Values estimated by a neural network for materials that may not exist.

When CdBiTlCl6 in No. 65 is calculated with ML-HSE06, the estimated VBM–CBM gap is 3.88 eV.
When the (310) surface of TiRu2P3 in P21/m is calculated with ML-r2SCAN, the surface formation energy is 1.37 J/m².